Estimated by a model fitted to DFT

We ran ML-estimated HSE06 on a defect pair of substitutional Sc on the C site and a Cl interstitial defect in 3C-CSi (remark: shallow levels aren't counted) and found that its (1+/0) level relative to the valence band maximum is 1.3 eV.